Estimates, from a fitted model

For each compound: ML-estimated energy gap [eV]; ML-estimated thermal conductivity [W/(m K)]; ML-estimated Debye temperature [K]; ML-estimated polycrystalline bulk modulus [GPa]
FeK2S2 (Ibam, no. 72) 1.79, 1.8, 237, 26.4
Li0.2MgGaNa1.8F7 9.25, 2.4, 424, 59
RbTe2IO8 3.07, 1.5, 261, 51
AsClS4Zn3 (P6_3mc, no. 186) 2.83, 1.3, 271, 40.1
InAs0.58P0.42 0.78, 15, 262, 62
CdO4Se (Pmn2_1, no. 31) 4.08, 3.6, 304, 62
In4Sb3S10 1.72, 1.0, 214, 32.8
AgAs7Li8O26Ti2 2.91, 1.9, 454, 72
Zn0.99Ga0.01As0.01Te0.99 2.16, 9, 225, 49.0
GaN0.9P0.1 2.87, 34, 603, 184
GaS8Sb4 1.71, 1.0, 220, 29.1
B0.98Ga0.02N 5.89, 130, 1436, 246
Br18Cs10SrZn3 5.41, 0.40, 121, 12.2
CsPb2Cl0.19Br4.81 3.63, 0.28, 112, 13.2
Er2In4S9 1.56, 1.5, 268, 71
Cu3Ga2Si2.88Ge0.12O12 3.29, 4.4, 589, 151
Er2S9Si3 3.11, 1.8, 267, 37.5
CsPbBr2.38Cl0.62 2.48, 0.29, 125, 16.1
KY7S11 2.50, 2.2, 304, 67
Ba2O6ReSr 0.90, 1.6, 320, 118
Rb0.47K0.53Br 6.94, 2.1, 150, 14.4
Sn0.01Si0.99GeS4 3.49, 3.3, 282, 26.0
Mg2AgIn0.96Cr0.04Se4 2.02, 1.4, 209, 49.1
AgAlSe8Si3 2.76, 0.69, 208, 33.1